Properties predicted by machine learning for materials that may not exist (not first-principles results)

## Li15Co2Si4B (R3), (10-14) surface
ML-r²SCAN results
adsorption energy of OH by r2SCAN: -2.2 eV

## TiSi2 (I41/amd), (112) surface
ML-BEEF-vdW, on RPBE's structures results
adsorption energy of H by BEEF-vdW: -0.1 eV

## GdFe$_{7}$O$_{12}$ (gadolinium iron oxide) (Im$\bar{3}$), (110) facet
ML-RPBE results
adsorption energy of OH by RPBE: 0.5 eV

## Rb$_{2}$SeO (Imm2), (110) facet
an ML model of the study of adsorption in HSE06+D4 (starting from r2SCAN+rVV10's structures) results
adsorption energy of CO by HSE06+D4: -0.6 eV

## Cr$_{3}$AlGe$_{2}$ (chromium aluminum germanide) (P6$_{3}$/mmc), (20$\bar{2}$1) facet
ML-RPBE results
adsorption energy of H by RPBE: -0.3 eV

## Hf$_{2}$TiO$_{3}$ (hafnium titanium oxide) (I4/mmm), (110) facet
an ML model of the study of adsorption in HSE06+D4 (starting from r2SCAN's structures) results
adsorption energy of H by HSE06+D4: -1.0 eV

## LaMgPt (P-62m), (10-11) surface
ML-r²SCAN results
adsorption energy of O by r2SCAN: -3.0 eV

## La-Ni-Ga compound La$_{3}$NiGa$_{10}$ (Pmmm), (010) facet
an ML model of the study of adsorption in HSE06+D4 (starting from r2SCAN's structures) results
adsorption energy of N by HSE06+D4: -0.8 eV

## Li$_{2}$ZnSiSe$_{4}$ (I$\bar{4}$), (001) facet
an ML model of the study of adsorption in HSE06 (starting from r2SCAN's structures) results
adsorption energy of H2O by HSE06: -0.9 eV

## Dy$_{2}$Ga$_{5}$SiGe (I4/mmm), (110) facet
an ML model of the study of adsorption in HSE06+D4 (starting from r2SCAN's structures) results
adsorption energy of H by HSE06+D4: -0.3 eV

## Cr$_{2}$TiSe$_{4}$ (chromium titanium selenide) (C2/m), (20$\bar{1}$) facet
an ML model of the study of adsorption in HSE06+D4 (starting from r2SCAN's structures) results
adsorption energy of O by HSE06+D4: 0.1 eV

## Sc-Ag-Ga compound Sc$_{4}$Ag$_{3}$Ga (P4/mmm), (113) facet
an ML model of the study of adsorption in HSE06+D4 (starting from r2SCAN's structures) results
adsorption energy of N by HSE06+D4: -2.7 eV

## Cu-Pd-Be-Zn compound Cu$_{5}$PdBe$_{4}$Zn$_{3}$ (I4mm), (001) facet
ML-RPBE results
adsorption energy of CO by RPBE: -0.3 eV

## ScNi$_{2}$F$_{2}$ (scandium nickel fluoride) (I4/mmm), (001) facet
ML-BEEF-vdW, on RPBE's structures results
adsorption energy of H by BEEF-vdW: 0.0 eV

## Mg3Si (P63/mmc), (0001) surface
ML-RPBE results
adsorption energy of H by RPBE: -0.1 eV

## Nb2O5 (I-4), (100) surface
ML-RPBE results
adsorption energy of H by RPBE: -0.1 eV

## BaCu$_{4}$S$_{4}$ (barium copper sulfide) (I4/m), (310) facet
ML-RPBE results
adsorption energy of N by RPBE: 1.7 eV

## Ba$_{2}$VO$_{4}$ (barium vanadium oxide) (I4/mmm), (101) facet
an ML model of the study of adsorption in HSE06+D4 (starting from r2SCAN's structures) results
adsorption energy of OH by HSE06+D4: -1.1 eV

## NiCuSb$_{2}$ (nickel copper antimonide) (Pmma), (011) facet
ML-RPBE results
adsorption energy of C by RPBE: 3.9 eV

## Zr-Ta-Ti compound ZrTaTi$_{2}$ (Fd$\bar{3}$m), (110) facet
ML-RPBE results
adsorption energy of H by RPBE: -1.0 eV

## Hf-Fe-Cu compound HfFeCu (P4/nmm), (001) facet
an ML model of the study of adsorption in HSE06+D4 (starting from r2SCAN's structures) results
adsorption energy of H by HSE06+D4: -0.9 eV

## Ni-Rh compound NiRh$_{3}$ (P6$_{3}$/mmc), (21$\bar{3}$0) facet
an ML model of the study of adsorption in HSE06 (starting from r2SCAN's structures) results
adsorption energy of O by HSE06: 0.4 eV

## Ir6Te2Mn8I (C2/m), (001) surface
an ML model of the study of adsorption in HSE06+D4 (starting from r2SCAN's structures) results
adsorption energy of OH by HSE06+D4: 0.7 eV

## LiCeO$_{2}$ (lithium cerium oxide) (Ibam), (121) facet
an ML model of the study of adsorption in HSE06+D4 (starting from r2SCAN+rVV10's structures) results
adsorption energy of CO by HSE06+D4: -0.9 eV